Rough figures, taken from calculations and perturbed at random

Formula	Symmetry	Case	Functional	Remark	Position of the +2/0 level above the VBM [eV]
HfO2	Pca21	substitutional N on the O site in the first coordination shell of Mg on the Hf sublattice	approximate HSE06	the host may rearrange around Mg_Hf–N_O(0)	2.3